Properties predicted by machine learning for possibly hypothetical materials (not simulated directly):

ML-r²SCAN run on Y2TeO6 in P321, trigonal, temperature: 300 K finished: lattice thermal diffusivity = 1.89 mm²/s